Estimated by a model fitted to DFT

At the surrogate r²SCAN+rVV10 level, CuAl2(110)/ScRh3(111) shows a work of separation W_sep of 4.3 J/m^2. At the surrogate r²SCAN+rVV10 level, Na2HgO2(001)/ZnWO4(010) shows a work of separation W_sep of 0.7 J/m^2. At the surrogate r²SCAN+rVV10 level, Nb5Se4(100)/BaAg5(11-21) shows a work of separation W_sep of 0.9 J/m^2. According to surrogate r²SCAN+rVV10, P6/mmm ZrB2(0001) on R-3m YOF(0001) (remark: this method failed a lab check: work of separation) has a work of separation W_sep of 0.8 J/m^2. At the surrogate r²SCAN+rVV10 level, CrO2(110)/ZnSe(110) (remark: this method failed a lab check: work of separation) shows a work of separation W_sep of 0.7 J/m^2. According to surrogate r²SCAN+rVV10, LaRu2(100)/ScAs(100) has a work of separation W_sep of 2.3 J/m^2. According to surrogate r²SCAN+rVV10, C2/m TiO(20-1) on Fm-3m Mg2Si(111) (remark: this method failed a lab check: work of separation) has a work of separation W_sep of 1.1 J/m^2. At the surrogate r²SCAN+rVV10 level, Al(111)/Mo(111) shows a work of separation W_sep of 4.3 J/m^2. According to surrogate r²SCAN+rVV10, CuCl(110)/CaGeN2(110) has a work of separation W_sep of 0.9 J/m^2. According to surrogate r²SCAN+rVV10, Pt(111)/Te2O5(10-1) (remark: this method failed a lab check: work of separation) has a work of separation W_sep of 1.5 J/m^2. At the surrogate r²SCAN+rVV10 level, SnSb2Te4(0001)/CaPdF6(01-12) shows a work of separation W_sep of 0.4 J/m^2. According to surrogate r²SCAN+rVV10, ScB12(111)/YAg(111) has a work of separation W_sep of 3.8 J/m^2. According to surrogate r²SCAN+rVV10, Sr-terminated SrHfO3(010) (orthorhombic perovskite structure) covered by Mg(0001) (remark: this method failed a lab check: a work of adhesion's change between two substrates) has a work of separation W_sep of 0.7 J/m^2. According to surrogate r²SCAN+rVV10, Pnnm CrB4(100) on R-3m YOF(0001) (remark: this method failed a lab check: work of separation) has a work of separation W_sep of 1.1 J/m^2. According to surrogate r²SCAN+rVV10, CuAlSe2(101)/SrCN2(11-20) has a work of separation W_sep of 1.5 J/m^2. At the surrogate r²SCAN+rVV10 level, ScAuSn(110)/monoclinic Ga2O3(100) shows a work of separation W_sep of 0.9 J/m^2. At the surrogate r²SCAN+rVV10 level, P63/mmc SrAgP(10-10) on F-43m GaP(110) shows a work of separation W_sep of 0.7 J/m^2. According to surrogate r²SCAN+rVV10, LaSe(100)/CoGa(110) has a work of separation W_sep of 1.7 J/m^2. According to surrogate r²SCAN+rVV10, Zn2SnO4(010) [spinel (110)]/CuGaTe2(110) has a work of separation W_sep of 1.2 J/m^2. According to surrogate r²SCAN+rVV10, Fm-3m NbN(100) on P-3m1 PtSe2(0001) has a work of separation W_sep of 1.3 J/m^2. According to surrogate r²SCAN+rVV10, hexagonal NbN(10-11)/Ba3As2O8(01-12) (remark: this method failed a lab check: work of separation) has a work of separation W_sep of 1.4 J/m^2. According to surrogate r²SCAN+rVV10, NbAs2(001)/Si(111) (remark: this method failed a lab check: work of separation) has a work of separation W_sep of 2.7 J/m^2. According to surrogate r²SCAN+rVV10, Bi(0001)/NaTmS2(10-14) (remark: this method failed a lab check: work of separation) has a work of separation W_sep of 0.4 J/m^2. At the surrogate r²SCAN+rVV10 level, PaIr3(111)/ε-GaSe(0001) (remark: this method failed a lab check: work of separation) shows a work of separation W_sep of 1 J/m^2. According to surrogate r²SCAN+rVV10, CaTiO3(001) (orthorhombic perovskite structure) covered by Hf(0001) (remark: this method failed a lab check: a work of adhesion's change between two substrates) has a work of separation W_sep of 2.5 J/m^2. According to surrogate r²SCAN+rVV10, CoSi(100)/InTe(100) has a work of separation W_sep of 1.5 J/m^2. At the surrogate r²SCAN+rVV10 level, YNiBi(110)/HgCdTe2(112) [zincblende (110)] shows a work of separation W_sep of 1.5 J/m^2. According to surrogate r²SCAN+rVV10, Ni3Si(100)/HfN(100) has a work of separation W_sep of 3.7 J/m^2. At the surrogate r²SCAN+rVV10 level, I41/a SrZnF4(001) on F-43m ZnTe(100) shows a work of separation W_sep of 0.4 J/m^2. According to surrogate r²SCAN+rVV10, Ta3AlC2(0001)/GaTe(20-1) (remark: this method failed a lab check: work of separation) has a work of separation W_sep of 1.4 J/m^2. According to surrogate r²SCAN+rVV10, P-62m Pt2Ge(10-10) on R-3 Mo3Te4(11-20) has a work of separation W_sep of 1.3 J/m^2. At the surrogate r²SCAN+rVV10 level, In(001)/Ta(111) shows a work of separation W_sep of 3 J/m^2.